Hf(0001) on HfSiO4(100) (zircon structure) was studied in ML-r2SCAN+rVV10 with HSE06 band edges, where its Φ_Bn equals 2.2 eV.
Within ML-r2SCAN+rVV10 with HSE06 band edges, Pt(111) on a KCl(001) substrate is found to have a Φ_Bn of 3.7 eV.
Rh(111) on a Li2O(111) substrate was studied in ML-r2SCAN+rVV10 with HSE06 band edges, where its Φ_Bn equals 5.1 eV.
Re(0001) on SrHfO3(001) (orthorhombic perovskite structure) was studied in ML-r2SCAN+rVV10 with HSE06 band edges, where its Φ_Bn equals 1.8 eV.
CuAu(101) on a SrF2(111) substrate was studied in ML-r2SCAN+rVV10 with HSE06 band edges, where its Φ_Bn equals 3.9 eV.
K(110) on an YAlO3(100) substrate was studied in ML-r2SCAN+rVV10 with HSE06 band edges, where its Φ_Bn equals 2.2 eV.
RuAl(110) on a BeO(10−10) substrate was studied in ML-r2SCAN+rVV10 with HSE06 band edges, where its Φ_Bn equals 5.3 eV.
TiAl(101) on Si2N2O(010) (sinoite structure) was studied in ML-r2SCAN+rVV10 with HSE06 band edges, where its Φ_Bn equals 3.6 eV.